# Machine-learning estimates for known or invented materials (not simulated directly)

With ML-r²SCAN, we obtain for Cu2Pt5Hg2Bi4Te2 [R-3m] a K_0 of 77 GPa.

Calculations on Y3V10CrRe8B3 [P3m1] with ML-r²SCAN yield a modulus of rigidity of 92 GPa.

With ML-r²SCAN, we obtain for the ScSbO4(100) surface [Cmmm] a surface energy per unit area of 1.13 J m⁻².

With ML-r²SCAN, we obtain for CeRhTe [F-43m] (at 300 K) a monoisotopic lattice thermal conductivity of 3.3 W/(m·K).

With ML-r²SCAN, we obtain for La4NdNb7Te6O43 [P3] a hole mass of 11.9 m_e.

With ML-r²SCAN, we obtain for the SrSn4(110) surface [P2_1/c] a surface energy per unit area of 0.45 J m⁻².

With ML-HSE, we obtain for GaMoO3 [C2/c] a high-frequency dielectric constant of 4.14.

With ML-r2SCAN+rVV10, we obtain for Si0.76Zr0.12Al0.06B0.06OxNy glass (N/(N+O) = 0.42) (remark: a learned potential made the glass) a formation energy per atom of -2.14 eV/atom.

With ML-r²SCAN, we obtain for YZrNb14Mo2W14 [R-3] a modulus of rigidity of 72 GPa.

Calculations on 2L-Mg2NbTe2 with ML-r2SCAN+rVV10 (remark: this method failed a lab check) yield a reversible work of separation per unit interface area of 0.341 J m⁻².

With ML-r2SCAN+rVV10 with HSE06 band edges, we obtain for Pbcn W2C(101) on P4/nmm NdSF(001) (remark: this method failed a lab check; 4f levels left out) a barrier height Φ_Bn of -0.17 eV.

With ML-r2SCAN+rVV10, we obtain for Hg2YScS5 [Cmc2_1] a predicted band-gap energy of 1.53 eV.